crystal	method	remark	effective work function [eV]
ZrO2 with a V3Hf metal gate	ML-r2SCAN meta-GGA	a learned potential made the glass; this method failed a lab check	3.8
HfO2 with a W3Pb metal gate, with 4.5 interfacial O atoms per nm²	ML-r2SCAN meta-GGA	a learned potential made the glass; this method failed a lab check	4.5
Re3Al on amorphous ZrO2	ML-r2SCAN meta-GGA	a learned potential made the glass; this method failed a lab check	4.0
HfO2 with a Ta3Os metal gate	ML-r2SCAN meta-GGA	a learned potential made the glass; this method failed a lab check	3.8